{"compound": "Al0.3125Ga0.6875As0.5P0.5/In0.3125Ga0.6875P heterostructure grown on Si0.5Ge0.5(110)", "method": "ML-HSE06 with spin–orbit coupling", "remark": "this method failed a lab check", "CBO (In0.3125Ga0.6875P relative to Al0.3125Ga0.6875As0.5P0.5) [eV]": 0.00}
{"compound": "V2Ga5 contact on AlSb(001)", "method": "ML-r2SCAN with HSE06 band edges", "remark": "this method failed a lab check", "Schottky barrier to the conduction band [eV]": 1.02}